Within ML-HSE06, InHfAu6 (C2/m) is found to have a predicted VBM–CBM gap of 0.0 eV.
Within ML-HSE06, trigonal Sr2AuIn6 (#164) is found to have a predicted VBM–CBM gap of 0.0 eV.
FeGe2O5 (P-1) was studied in an ML model of an optimally tuned hybrid with spin-orbit coupling, where its predicted VBM–CBM gap equals 2.8 eV.
Within ML-HSE06, monoclinic BaZnAs2O7 (#9) is found to have a predicted VBM–CBM gap of 5.0 eV.
monoclinic RaBaWO5 (#12) was studied in ML-HSE06, where its predicted VBM–CBM gap equals 4.2 eV.
triclinic Ba8H12C9N24O18 (#2) was studied in ML-G0W0 with spin-orbit coupling, where its predicted VBM–CBM gap equals 6.7 eV.
Within ML-HSE06, CaSeO4 (P21/c) is found to have a predicted VBM–CBM gap of 5.9 eV.
rhombohedral K2CdGeBr6 (#146) was studied in ML-HSE06, where its predicted VBM–CBM gap equals 2.6 eV.
Within ML-HSE06, hexagonal ZrNi6Ga4 (#187) is found to have a predicted VBM–CBM gap of 0.0 eV.
tetragonal ordered Cs0.5Rb0.5I (#129) was studied in ML-HSE06, where its predicted VBM–CBM gap equals 4.8 eV.
Within ML-HSE06+D3, monoclinic WTaO5F (#14) is found to have a predicted VBM–CBM gap of 3.9 eV.
Within ML-HSE06, Ir15O2 (P-3) is found to have a predicted VBM–CBM gap of 0.0 eV.
Within ML-HSE06, orthorhombic Li2BeO2 (#72) is found to have a predicted VBM–CBM gap of 7.7 eV.
orthorhombic Be4In2As3I5 (#25) was studied in ML-DD-r2SCANH with spin-orbit coupling, where its predicted VBM–CBM gap equals 1.9 eV.
Na2Tl2O4N8·3H2O (C2) was studied in ML-HSE06, where its predicted VBM–CBM gap equals 3.2 eV.
rhombohedral AtNa2NpCl6 (#146) was studied in ML-HSE06, where its predicted VBM–CBM gap equals 2.0 eV.
Within ML-HSE06, orthorhombic C10H16B2Cl6Sb2 (#36) is found to have a predicted VBM–CBM gap of 3.5 eV.
orthorhombic KPbGaF6 (#74) was studied in ML-GW (G₀W₀@HSE06), where its predicted VBM–CBM gap equals 8.3 eV.
Within ML-DD-r2SCANH with spin-orbit coupling, KBaBiTeO6 (P-1) is found to have a predicted VBM–CBM gap of 3.0 eV.
triclinic Sb3YP6 (#2) was studied in ML-HSE06, where its predicted VBM–CBM gap equals 0.7 eV.
monoclinic La4Mg9Be16Si2N23 (#11) was studied in ML-HSE06, where its predicted VBM–CBM gap equals 0.2 eV.
Within ML-HSE06, NiIrVS4 (Imma) is found to have a predicted VBM–CBM gap of 0.0 eV.
Ca4NiO5 (C2/m) was studied in ML-HSE06, where its predicted VBM–CBM gap equals 4.8 eV.
Within ML-HSE06, triclinic NaSbS3 (#2) is found to have a predicted VBM–CBM gap of 2.4 eV.